Learned estimates of DFT results for real and hypothetical materials:

formula  symmetry  case  method  remark  result
TaV₂(110)  Cmcm  -  ML-DFT-r2SCAN  -  specific surface energy 2.7 J/m²
BaH₂MgRh₂SiTi  P3m1  -  ML-DFT-HSE06  -  predicted bandgap energy 0.0 eV
N₆NbSc₅(001)  C2/m  -  ML-DFT-r2SCAN  -  work function 2.9 eV
niobium metal (Nb)  Im3̄m  dilute Mo dopant  ML-DFT-r2SCAN  -  solution enthalpy referenced to the pure solute element -0.3 eV
Li₂MnO₈SrV₂  C2/m  -  ML-r²SCAN+U  -  hole effective mass 8 m₀
Pd₂RbSe₃  C2/c  -  ML-r²SCAN+rVV10  -  predicted bandgap energy 0.7 eV
As₂GaK₃  P1̄  arsenic self-interstitial  ML-r²SCAN+rVV10 with HSE06 band edges  further charges may be stable  acceptor ionization energy (-1/0) 0.6 eV
MgMoO4  C2/m  Cl on O's site  ML-DFT-HSE06  further charges may be stable  acceptor ionization energy (-1/0) 4.9 eV
La₂Mg₃N  P3̄m1  -  ML-DFT-r2SCAN  -  electrical resistivity at 300 K 87 micro-ohm cm
a-Ge₂Si₁₂Te₇₂Se₁₄ (at.%)  -  -  ML-DFT-HSE06  a learned potential made the glass  predicted gap without tail states 1.4 eV
Mg₇Rb₁₄Se₁₇SnSr  Pc  neutral selenium vacancy, Se-rich conditions  ML-DFT-r2SCAN  -  formation energy E_f 2.1 eV
Fm-3m Ag(111) on Cmc21 Cs2S3(110)  -  -  ML-r²SCAN+rVV10 with HSE06 band edges  this method failed a lab check  n-type barrier height 1.3 eV
tin (100) on a PdCoO₂ (011̄2) substrate  -  -  ML-r²SCAN+rVV10  this method failed a lab check  work of separation (WoS) 1.4 J/m²
film of Fm3̄m lutetium monosulfide (100) on P3̄m1 lanthanum oxide (0001)  -  -  ML-r²SCAN+rVV10  this method failed a lab check  work of interfacial separation 1.2 J/m²
zinc oxide (101̄0) covered by tantalum diboride  -  -  ML-r²SCAN with HSE06 band edges  this method failed a lab check  n-type barrier height -0.2 eV
amorphous Ca49Si28Al23 oxynitride with 27% N  -  -  ML-r²SCAN with HSE06's shift  a learned potential made the glass; this method failed a lab check  predicted Tauc gap 4.6 eV
gallium nitride (101̄0) covered by NiGa  -  -  ML-DFT-r2SCAN  -  specific interfacial energy 1.4 J/m²
SrSb  I4mm  -  ML-r²SCAN+rVV10  without LO-TO splitting  top zone-centre optical mode 153 1/cm
aluminum nitride (101̄0) covered by dizirconium silicide  -  -  ML-DFT-r2SCAN  -  specific interfacial energy 2.0 J/m²
tin (Sn)  I4/mmm  dilute Al dopant  ML-DFT-r2SCAN  -  solution enthalpy referenced to the pure solute element 0.4 eV
C2/m CuAl(11-2) on Pnma BaBr2(001)  -  -  ML-r²SCAN+rVV10 with HSE06 band edges  this method failed a lab check  n-type barrier height 1.9 eV
Ge₃SiSr₅Te  I4/m  -  ML-PBEsol+SOC  -  electrical resistivity at 300 K 116 micro-ohm cm
Ca₂F₉HgKRb₂  P3̄m1  -  ML-DFT-r2SCAN  -  me* 0.9 m₀
F₁₈I₄Nb₄Rb₈Se(213̄1)  P6₃mc  from the bulk band edges  ML-DFT-HSE06  -  IP 4.8 eV
Ca₅Ga₆S₁₄  P2₁/c  lanthanum atom occupying a calcium lattice site  ML-DFT-HSE06  further charges may be stable  acceptor ionization energy (-1/0) 3.3 eV
Cl₃₂LiMg₃Mo₁₂Rb  P1̄  -  ML-r²SCAN+rVV10  -  me* 17 m₀
Ba₃O₉Rh₂  P6₃/mmc  -  ML-DFT-r2SCAN  without LO-TO splitting  top zone-centre optical mode 738 1/cm
double-layer Zn₂Bi₂S₅  -  -  ML-r²SCAN+rVV10  this method failed a lab check  interlayer separation energy 0.43 J/m²
C₂La₆Pb₆Sc₃  C2/m  -  ML-r²SCAN+rVV10  -  formation enthalpy -0.7 eV per atom
AgKNaSb  P2₁/m  -  ML-DFT-r2SCAN  -  ion-clamped dielectric constant (r²SCAN) 8
N₅Nb₂Sc₄  C2/m  -  ML-DFT-r2SCAN  -  G-modulus 142 GPa
CoSi on ZnTe(001)  -  -  ML-DFT-r2SCAN  -  specific interfacial energy 1.9 J/m²